# Output of a DFT surrogate for materials that may not exist

With ML-r²SCAN, we obtain for ordered Al0.25In1.75Se3 (space group #36) a mean lattice thermal conductivity with one isotope of each element at 300 K by the Boltzmann equation in r2SCAN of 1.20 W/(m K).
With ML-r2SCAN+U, we obtain for TaNbIn2Pt2O12 (space group #149) a hole mass of 3.4 m_e.
Calculations on niobium incorporated on the titanium sublattice (Nb_Ti) in MgTiO3 (space group #161) with ML-DD-RSH-CAM (remark: further charges may be stable) yield a transition level above valence band (+1/0) of 5.03 eV.
Calculations on Y7CdSi7Sn (space group #160) with ML-r²SCAN yield a shear modulus of 54 GPa.
With ML-HSE, we obtain for C6H16Cl2P2Sn (space group #2) an electronic permittivity of 3.01.
With ML-r2SCAN+D4, we obtain for AgUS3 (space group Pnma) a bulk modulus of 52 GPa.
With ML-r²SCAN, we obtain for Ga-doped Al at 850 K a free energy of segregation to grain boundaries of -0.24 eV.
With ML-r2SCAN+rVV10 with HSE06 band edges, we obtain for the Mg-terminated potassium magnesium fluoride (001)–CuPd(110) interface an electron barrier of 4.93 eV.